Estimated by a model fitted to DFT

formula  functional  remark  W_sep [J m⁻²]
NiAs (10-10) (P63/mmc)/Fe (100) (Im-3m) interface  estimated r2SCAN+rVV10  -  2.8
Nb3Si (110) (P42/n)/K2S (110) (Fm-3m) interface  estimated r2SCAN+rVV10  this method failed a lab check: work of separation  1.2
TaN (100) (Fm-3m)/DyH2 (110) (Fm-3m) interface  estimated r2SCAN+rVV10  -  1.8
YN (100) (Fm-3m)/BaNiO3 (11-20) (P63/mmc) interface  estimated r2SCAN+rVV10  -  1.3
WC (10-10) (P-6m2)/Li3P (0001) (P63/mmc) interface  estimated r2SCAN+rVV10  this method failed a lab check: work of separation  0.9
TiB2 (0001) (P6/mmm)/Ho (0001) (P63/mmc) interface  estimated r2SCAN+rVV10  -  4.7
VB2 (10-12) (P6/mmm)/ZnGa2Te4 (001) (I-4) interface  estimated r2SCAN+rVV10  this method failed a lab check: work of separation  2.2
SrS2 (112) (I4/mcm)/Cu2HgSiTe4 (110) (I-42m) interface  estimated r2SCAN+rVV10  -  0.8